Estimated by a model fitted to DFT

* Ba(110) on TiAl-terminated Ti₃AlC(111): surrogate r2SCAN+rVV10 (remark: this method has passed no lab check, and failed one on pairs that react) work of separation (WoS) 1.67 J/m^2